{"formula": "Mg2Al2O5", "sg": "Pnma, no. 62", "xc": "an ML model of an optimally tuned hybrid with spin-orbit coupling", "estimated energy band gap [eV]": 7.87}